compound; symmetry; case; method; remark; result
La2Y2Hg2Ge3Rh3; Amm2, orthorhombic; -; ML-r²SCAN; -; predicted bandgap 0.00 eV
SiO2(100) [I-42d] on top of cubic Cs2SnCl6(100); -; -; ML-r2SCAN+rVV10; this method failed a lab check; W_sep 0.60 J/m^2
clinopyroxene MgCaGe2O6; -; N_O defect; ML-HSE; further charges may be stable; acceptor ionization energy (0/-) 2.02 eV
BiMgO5P; P2_1/c, monoclinic; -; ML-r²SCAN; -; effective mass (holes) 3.3 m_0
magnesium carbodiimide(10-14) surface; R-3m, rhombohedral; from the bulk band edges; ML-HSE; -; ionization potential (IP) 6.34 eV
Pd3V2Se8; Immm, orthorhombic; v_Se defect, optimal growth conditions for forming the defect; ML-r2SCAN with HSE06 band edges; further charges may be stable; formation energy for EF in the middle of the band gap 1.41 eV
interface between CuAu(101) and Zr-terminated Zr2SnC(0001) (211 MAX type); -; -; ML-r2SCAN+rVV10; this method failed a lab check; W_sep 3.95 J/m^2
interface between TaMg and amorphous SiO2; -; -; ML-r²SCAN; a learned potential made the glass; rigid work of separation 1.35 J/m^2